Surrogate-model predictions

ML-estimated HSE06 gives a complex of a single Na atom replacing Al and N occupying one O site at nearest-neighbour separation in α-Al2O3 a complex binding energy, N_O(+2) + Na_Al(0) → N_O–Na_Al(+2) of 3.77 eV.
ML-HSE06 gives the S_O substitutional defect as a nearest neighbour of the Fe_i defect in polar orthorhombic HfO2 a binding energy (positive if they attract) (S_O(+4) + Fe_i(+4) → S_O–Fe_i(+8)) of -2.28 eV.
ML-predicted HSE06 gives the +4 state of Zr_int in YF3 (Pnma) (orthorhombic) a migration enthalpy of 2.39 eV.
ML-estimated r2SCAN predicts that the 0 state of diffusing Be interstitials in zinc-blende GaP has a long-range migration barrier of 0.85 eV.
surrogate HSE06 gives a nearest-neighbor pair of a Be interstitial and substitutional Br on the O sublattice in α-quartz SiO2 (remark: shallow levels aren't counted) a +3/+1 charge-state transition energy above the VBM of 3.07 eV.
estimated HSE06 predicts that a complex of a Be atom occupying a Si site and a N interstitial in 4H-SiC (P63mc) has a charge-conserving binding energy for Be_Si(-1) + N_i(+1) → Be_Si–N_i(0) of 2.85 eV.
ML-HSE06 predicts that the first-neighbour pair formed by an extra O atom between lattice sites and an interstitial O atom in 2H-WSe2 (P63/mmc) (remark: shallow levels aren't counted) has a 0/-2 level, VBM-referenced of 1.22 eV.
surrogate r2SCAN gives diffusing S interstitials in the +1 charge state in C (diamond-cubic) a migration energy of 2.29 eV.
ML-r2SCAN gives vacancy-mediated P_As (V_As partner), q = -1 in zinc-blende AlAs a migration energy of 2.51 eV.
ML-estimated HSE06 gives Ba on Si's site next to interstitial Na in β-Si3N4 (remark: shallow levels aren't counted) a (+1/0) level measured from the valence band maximum of 1.29 eV.
ML-estimated HSE06 gives diffusing Cr interstitials in the +1 charge state in monoclinic ZrO2 a migration barrier of 2.62 eV.
ML-estimated HSE06 gives substitutional Nb on the Al site next to the V_Al defect in rhombohedral LaAlO3 a neutral-state association energy of 6.79 eV.
ML-estimated HSE06 gives the Fe_Be-Ge_Be pair in wurtzite BeO a stabilization energy of the pair in Fe_Be(+1) + Ge_Be(+2) → Fe_Be–Ge_Be(+3) of -1.54 eV.
ML-predicted HSE06 predicts that the Re_Mo-C_i complex in 2H-MoS2 (P63/mmc) has a reaction energy gain for Re_Mo(0) + C_i(0) → Re_Mo–C_i(0) of 0.77 eV.
estimated HSE06 predicts that the Al_Ga-La_Ga complex in zinc-blende GaSb (F-43m) has a binding energy when E_F lies at mid-gap of 0.05 eV.
ML-HSE06 predicts that a nearest-neighbor pair of lithium on the gallium site and carbon substituting for gallium in β-Ga2O3 has a binding energy for C_Ga(+1) + Li_Ga(-2) → C_Ga–Li_Ga(-1) of 1.4 eV.
surrogate HSE06 predicts that the first-neighbour pair formed by Al on the Ga sublattice and Li at an interstitial site in zinc-blende GaAs (F-43m) has a binding energy (positive if they attract) (between neutral defects) of -0.06 eV.
surrogate r2SCAN gives Cr in interstitial configuration in the +2 charge state in BN (zinc-blende) a migration barrier of 2.56 eV.
ML-HSE06 gives one C atom in place of a host Al atom directly beside one Ti atom in place of a host Al atom in wurtzite AlN a binding energy (positive if they attract) (between neutral defects) of 1.16 eV.
ML-predicted HSE06 gives interstitial C beside a Nb atom occupying a Sn site in cassiterite (SnO2) a binding energy in the neutral charge state of 0.72 eV.
estimated HSE06 gives a complex of the Y_Si substitutional defect and one Be atom in place of a host Si atom at nearest-neighbour separation in silicon a E_B (neutral) of 2.39 eV.
estimated HSE06 predicts that the nearest-neighbour pair of one C atom in place of a host N atom and Zn substituting for Si in orthorhombic Si2N2O (remark: shallow levels aren't counted) has a location of ε(+1/0) above the valence band edge of 0.83 eV.
ML-HSE06 gives Na at a site normally held by W paired with one Si atom in place of a host S atom at nearest-neighbour distance in 2H-WS2 a defect-pair binding energy for Na_W(-1) + Si_S(0) + h⁺ → Na_W–Si_S(0) of 1.98 eV.
ML-HSE06 predicts that Cl substituting O and migrating via a O vacancy in the +1 charge state in ZrSiO4 (zircon-type) has a migration barrier of 4.27 eV.
ML-predicted HSE06 predicts that the Ag-on-La substitution next to the Sr-on-La substitution in hexagonal La2O3 has an association energy for Ag_La(-2) + Sr_La(-1) → Ag_La–Sr_La(-3) of -0.09 eV.
ML-HSE06 predicts that a complex of a vacancy on the O sublattice and P at a site normally held by O at nearest-neighbour separation in bixbyite Y2O3 (remark: shallow levels aren't counted) has a transition level above valence band (+7/+5) of 1.16 eV.
ML-r2SCAN gives diffusing Ru interstitials carrying total charge 0 in GaN (wurtzite) an activation energy for migration of 1.28 eV.
ML-estimated HSE06 predicts that interstitial Co next to interstitial Mn in wurtzite ZnO has a pair binding energy for a Fermi level at mid-gap of -0.41 eV.
ML-HSE06 predicts that Fe at an interstitial site as a nearest neighbour of an extra Cu atom between lattice sites in litharge-type SnO has a binding energy for E_F pinned at the valence band's top of -0.19 eV.
ML-estimated HSE06 gives the Ba_Zn-W_In pair in crystalline InGaZnO4, with Ga and Zn ordered in rows a pair binding energy for a Fermi level at the valence band's top of -0.42 eV.
surrogate HSE06 gives nitrogen in place of one oxygen atom beside a Ca_Sr substitution in tetragonal SrTiO3 an energy lowering upon pairing, Ca_Sr(0) + N_O(+7) → Ca_Sr–N_O(+7) of 0.22 eV.